Properties predicted by machine learning:

[ML-r²SCAN+rVV10] SnO2(110) with an In(101) overlayer (remark: this method failed a lab check): work of separation = 1.3 J m-2
[ML-r²SCAN+rVV10] Na(110) on C-ended W2C(110) (ζ-Fe2N structure) (remark: this method failed a lab check): work of separation = 1.5 J m-2
[ML-r²SCAN+rVV10] ReB2(10−10) with a W(110) overlayer (remark: this method failed a lab check): work of separation = 5.8 J m-2
[ML-r²SCAN+rVV10] Ba(110) on PbF2(110) (fluorite structure) (remark: this method failed a lab check): work of separation = 1.8 J m-2
[ML-r²SCAN+rVV10] Ta-terminated tungsten carbide-structured TaN(10−12) with an Al3Sc(111) overlayer (remark: this method failed a lab check): work of separation = 3.2 J m-2
[ML-r²SCAN+rVV10] NbB(010) with an Al(111) overlayer (remark: this method failed a lab check): work of separation = 3.8 J m-2
[ML-r²SCAN+rVV10] NaF(001) with an AgMg(110) overlayer (remark: this method failed a lab check): work of separation = 0.4 J m-2
[ML-r²SCAN+rVV10] diamond-structured C(111) with a Ga(010) overlayer (remark: this method failed a lab check): work of separation = 0.8 J m-2
[ML-r²SCAN+rVV10] Cd(0001) on B-ended W2B(001) (CuAl2 structure) (remark: this method failed a lab check): work of separation = 1.6 J m-2
[ML-r²SCAN+rVV10] HfSiO4(100) with a La(001) overlayer (remark: this method failed a lab check): work of separation = 1.3 J m-2
[ML-r²SCAN+rVV10] rutile-structured SiO2(110) with a Cu(111) overlayer (remark: this method failed a lab check): work of separation = 0.9 J m-2
[ML-r²SCAN+rVV10] V(110) on Ga2O3(01−12) (corundum structure) (remark: this method failed a lab check): work of separation = 3.3 J m-2
[ML-r²SCAN+rVV10] LaGaO3(100) with a Co(0001) overlayer (remark: this method failed a lab check): work of separation = 1.6 J m-2
[ML-r²SCAN+rVV10] V-terminated V3Si(001) with a Sb(0001) overlayer (remark: this method failed a lab check): work of separation = 2.0 J m-2
[ML-r²SCAN+rVV10] Ta2O5(110) with a Co(0001) overlayer (remark: this method failed a lab check): work of separation = 1.3 J m-2
[ML-r²SCAN+rVV10] Zr-terminated SrZrO3(101) with a CuAu(101) overlayer (remark: this method failed a lab check): work of separation = 1.1 J m-2